Machine-learning estimates, not calculations

Fm-3m DyH2(111) on Pm-3m SrHg(111) | ML-r2SCAN+rVV10 | interfacial work of separation: 1.2 J m⁻²
orthorhombic ScGe(001) deposited on tetragonal TiAl(110) | ML-r2SCAN+rVV10 | interfacial work of separation: 2.4 J m⁻²